amorphous titanium niobium oxide (Ti$_{0.67}$Nb$_{0.33}$O$_{2.165}$) / ML-r2SCAN+rVV10 (remark: a learned potential made the glass) / formation energy: -3.1 eV/atom
amorphous Y48Ge26In26 oxide / ML-r2SCAN+rVV10 (remark: a learned potential made the glass) / formation energy: -2.8 eV/atom
a-Si:H (18 at.% H, 2.326 g/cc) / ML-r2SCAN+rVV10 (remark: a learned potential made the glass) / formation energy: 0.3 eV/atom
amorphous tellurium tantalum zirconium oxide (Te$_{0.53}$Ta$_{0.41}$Zr$_{0.06}$O$_{2.205}$) / ML-r2SCAN+rVV10 (remark: a learned potential made the glass) / formation energy: -2.1 eV/atom
a-Ge-Sb-Te (28 at.% Sb and 26 at.% Te, balance Ge) / ML-r2SCAN+rVV10 (remark: a learned potential made the glass) / formation energy: 0.1 eV/atom
amorphous Hf65Ti24Sr11 oxide / ML-r2SCAN+rVV10 (remark: a learned potential made the glass) / formation energy: -3.6 eV/atom
amorphous titanium tin gallium oxide (Ti$_{0.39}$Sn$_{0.32}$Ga$_{0.29}$O$_{1.855}$) / ML-r2SCAN+rVV10 (remark: a learned potential made the glass) / formation energy: -2.4 eV/atom
a-Sn$_{24.7}$Zr$_{5.6}$Al$_{3.7}$Ga$_{3.4}$O$_{45}$N$_{17.5}$ / ML-r2SCAN+rVV10 (remark: a learned potential made the glass) / formation energy: -1.8 eV/atom
amorphous Al44Ca33Cu23 oxynitride with 50% N / ML-r2SCAN+rVV10 (remark: a learned potential made the glass) / formation energy: -1.9 eV/atom
amorphous zinc indium silicon tin oxide (Zn$_{0.35}$In$_{0.36}$Si$_{0.22}$Sn$_{0.07}$O$_{1.47}$) / ML-r2SCAN+rVV10 (remark: a learned potential made the glass) / formation energy: -2.0 eV/atom
amorphous La35Al24Ge21Ta20 oxide / ML-r2SCAN+rVV10 (remark: a learned potential made the glass) / formation energy: -3.1 eV/atom
amorphous Hf45Ca32Sc23 oxide / ML-r2SCAN+rVV10 (remark: a learned potential made the glass) / formation energy: -3.6 eV/atom
a-Si$_{18.9}$La$_{17}$P$_{1.9}$O$_{50.4}$N$_{11.8}$ / ML-r2SCAN+rVV10 (remark: a learned potential made the glass) / formation energy: -3.0 eV/atom
a-Si-Ge-Al-O (cation ratio Si:Ge:Al = 83:10:7) / ML-r2SCAN+rVV10 (remark: a learned potential made the glass) / formation energy: -2.8 eV/atom
amorphous Zr79Co21 oxide / ML-r2SCAN+rVV10 (remark: a learned potential made the glass) / formation energy: -3.4 eV/atom
a-Hf$_{19.1}$Si$_{11.3}$Al$_{8.6}$O$_{36}$N$_{25}$ / ML-r2SCAN+rVV10 (remark: a learned potential made the glass) / formation energy: -2.5 eV/atom